Formula; Space group; System; Functional; Ionization potential (IP) [eV]
K2MgGeS4; C2/c; (10-1) surface; ML-r2SCAN; 4.82
monoclinic Sr10As2Se7; P2_1/c, no. 14; (10-1)-oriented surface; ML-r2SCAN; 3.51